All results below come from a machine-learned surrogate that estimates what the named method would give; none is a calculation or measurement. Some random noise has been added.

The value we adopt for the ML-predicted HSE06 defect-defect binding energy of the nearest-neighbour pair of the Pt_Si substitutional defect and Zr occupying one Si site in silicon (remark: all defects neutral) is 1.7 eV.
Note on an interface holding 8.1 atoms of Ti per square nanometre between V(110) and paratellurite-type TeO2(101) (remark: this method failed a lab check: a work of adhesion's change between two substrates): relaxed separation work (lower of the values for leaving the impurity on the film or on the substrate) with ML-predicted r2SCAN+rVV10 is 0.7 J/m2.
This section concerns an extra Zn atom between lattice sites at the interface of NbIr3 on Ge(110) (remark: an idealized interface), whose energy of segregation (dopant at the optimal interface site minus dopant in the semiconductor) in ML-predicted r2SCAN is about -2.46 eV.
With exchange and correlation described by ML-predicted r2SCAN, the relaxed work of adhesion for a film of Rh(111) on MoN(10-11) (δ-MoN structure) with 1.2e15 O atoms per square centimetre at the interface (remark: not checked against measurements) is 1.3 J/m2.
For the segregation energy per atom (most stable interface position minus a position inside the semiconductor) of interstitial Ag at the buried interface of K (bcc)-covered Si(111) (remark: an idealized interface), ML-predicted r2SCAN yields -3.0 eV.
For the Zr interstitial at the junction of amorphous HfO2 and Si3Ge(001) (remark: an idealized interface; a learned potential made the glass), we find the ML-predicted r2SCAN dopant segregation energy (best interface site relative to the semiconductor interior, negative if the interface is preferred) to be -1.21 eV.
The predicted work of separation (relaxed, with the impurity staying on whichever surface gives the lower energy) for Fe2P-type Pd2Si(10-11) covered first with O at an areal density of 2.3 nm^-2 and then with Ta(110) (remark: this method has passed no lab check, and failed one on pairs that react), using ML-predicted r2SCAN+rVV10, is 3.3 J/m².
If ML-predicted HSE06 is used for zinc-blende BAs containing interstitial Sc and W on the B sublattice as nearest neighbours, the resulting pair dissociation energy (energy needed to split the neutral pair into isolated neutral defects) is 2.3 eV.
For the Cu(111)/Pd2Si(0001) (Fe2P structure) junction incorporating an amount of H equivalent to 0.50 ML (remark: this method has passed no lab check, and failed one on pairs that react), we find the ML-predicted r2SCAN+rVV10 work of separation to be 2.13 J/m².
Modelling the S-on-Si substitution in the interfacial region of amorphous Dy2O3/SiGe(001) (remark: an idealized interface; a learned potential made the glass) with ML-predicted r2SCAN, one finds that the segregation energy (dopant energy at the best interface site minus that inside the semiconductor) is -1.29 eV.
Our ML-predicted HSE06 estimate of the interstitial detachment energy (cost of moving the added interstitial far from the cluster, all species neutral) for a single C interstitial bound to the dopant-decorated vacancy AlV in germanium is about 4.83 eV.
Next is P occupying one O site as a nearest neighbour of Fe at an interstitial site in cuprite Cu2O, where ML-predicted HSE06 puts the binding energy (separated minus paired, all defects neutral) at 1.8 eV.
Q: What is the ML-predicted r2SCAN solute segregation energy (energy with the dopant at its preferred interface site less that with it in the semiconductor) for the vanadium interstitial placed at the Er3Si5 (AlB2 type with ordered vacancies)-on-Ge(110) interface (remark: an idealized interface)? A: about -2.7 eV.
Based on ML-predicted r2SCAN, the best-site segregation energy (interface minus semiconductor interior) for Se substituting for Si at the interface of Nb3Ge on Si(001) (remark: an idealized interface) is estimated at -1.7 eV.
The entry for Te at a site normally held by O next to a single Mo atom replacing Hf in monoclinic HfO2 records the ML-predicted HSE06 binding energy (separated minus paired, all defects neutral) as 1.4 eV.
For the best-site segregation energy for a single Bi atom replacing Si at the interface between Ni3Ge (Cu3Au type) and SiGe(001) (remark: an idealized interface), the ML-predicted r2SCAN value is -0.8 eV.
If ML-predicted r2SCAN+rVV10 is used for Li-ended LiAlO2(101) (γ-LiAlO2 structure) coated with Pt(001), with an amount of N equivalent to 0.19 ML at the boundary (remark: this method failed a lab check: a work of adhesion's change between two substrates), the resulting work of separation is 0.9 J/m².
